| crystal | symmetry | method | elastic anisotropy (universal index) |
|---|---|---|---|
| ZrSc5SnBi5 intermetallic | P-4m2 | ML-r2SCAN+rVV10 | 0.76 |